Estimated by a model fitted to DFT

surrogate HSE06 hybrid DFT predicts that the germanium–copper complex (Ge$_\text{Si}$–Cu$_\text{i}$) in 4H-SiC (remark: shallow levels aren't counted) has a transition level above valence band (+1/-1) of 2.7 eV.
surrogate HSE06 hybrid DFT gives potassium in an interstitial position paired with vanadium in an interstitial position in rock-salt MgO (remark: shallow levels aren't counted) a transition level above valence band (+3/+2) of 3.56 eV.
ML-estimated HSE06 hybrid DFT gives Si on N's site next to interstitial Mn in Si2N2O in Cmc21 (remark: shallow levels aren't counted) a transition level above valence band (0/-1) of 5.16 eV.
ML-HSE06 hybrid DFT gives the fluorine–rhenium complex (F$_\text{O}$–Re$_\text{Zr}$) in zircon (ZrSiO$_4$) (remark: shallow levels aren't counted) a transition level above valence band (+1/0) of 4.97 eV.